At the ML-r²SCAN+rVV10 level, W2V3S12 (Pccm, no. 49) (remark: probably metallic, and in good metals electrons carry most of the heat) shows a minimum phonon thermal conductivity of 0.658 W/m-K.

At the ML-r2SCAN level, GaBe2Ni4Mn (P4/mmm, no. 123) shows a μ_0M of 0.636 T.